Approximate values: calculated results with some random noise added.

Estimated binding energy (positive if they attract) (Fermi level at the conduction band's bottom) for the Li_i-Al_Ga associate in beta-Ga2O3 (approximate HSE06): about 0.1 eV.
The approximate r²SCAN data give the segregation energy (from the interior of AlN) for a substitutional Si impurity (Al or Ga site) at the AlN/GaN(0001) interface (2.85×10¹⁴ atoms/cm²) as about -0.46 eV.
Approximate r2SCAN+rVV10 with HSE06 band edges | SrMoO4(001) grown on Si3Ge(110) [diamond structure (100)] | conduction offset (film less substrate) | -0.1 eV
Entry for substitutional Sb on the As site at the Al0.5Ga0.5As/GaAs(001) interface (1.56×10¹⁴ atoms/cm²): approximate r²SCAN segregation energy (from the interior of GaAs) = about 0.0 eV.
Next is nickel containing dissolved tellurium at 800 kelvin, where approximate r²SCAN puts the free energy of segregation to grain boundaries at about -0.72 eV.
For a system consisting of BeSe(110) grown on Sr2SnS4(100), the approximate r2SCAN+rVV10 with HSE06 band edges conduction offset (film less substrate) is about 0.80 eV.
Checked the approximate HSE06 migration barrier (along [0 0 1]) for migration of the magnesium interstitial in polar orthorhombic HfO2 (q=+2) and got about 2.5 eV.
When C on Si's site next to a vacancy of Si in alpha-quartz SiO2 (P3221) (remark: C_Si–v_Si(-3) may not be converged; C_Si–v_Si(-4) may not be converged; C_Si–v_Si can rearrange into a lower defect) is treated with approximate HSE06, the transition level above valence band (-3/-4) is 5.46 eV.
The approximate r2SCAN+rVV10 functional places the unrelaxed work of separation for arsenene monolayer on a ZrSiS electrode at about 0.15 J/m².
Checked the approximate HSE06 migration barrier (within the (0 0 1) plane) for N migration by the interstitial mechanism in InGaAs2 (P-4m2, ordered zinc-blende, charge 0, unpaired electrons: 1) (remark: In r2SCAN, at the highest saddle, a mostly filled level lies 0.45 eV above the host's conduction edge, so with that method's gap the defect may not hold this charge there) and got 0.96 eV.
In approximate r²SCAN, the lowest energy found relative to the nearest pair (charge +2, 4.24 Å apart) associated with the Nb_Ti-F_O associate in anatase (TiO2) is about -0.14 eV.
Within approximate r2SCAN+rVV10 with HSE06 band edges, the hole barrier from the lower sheet into the upper for 1L-MoTeSe/1L-MoxW1−xTe2 (x = 0.5) (remark: this method failed a lab check: barrier for holes) comes to about 1.06 eV.
For the metastable transition level below conduction band (+3/+2) of Hf on Si's site next to Si on N's site in β-Si3N4 (P63/m) (remark: Hf_Si–Si_N(+3) may not be converged), approximate HSE06 yields 3.92 eV.
[approximate r²SCAN] The unrelaxed work of separation for LuTl on amorphous ZrO2 (remark: a learned potential made the glass) is 3.58 J/m².
As for Hf on Zr's site next to N on O's site in monoclinic ZrO2 (P21/c) (remark: Hf_Zr–N_O(+5) may not be converged), the binding energy (positive if they attract) (Hf_Zr(0) + N_O(+5) → Hf_Zr–N_O(+5)) with approximate PBE0 comes out at -0.09 eV.
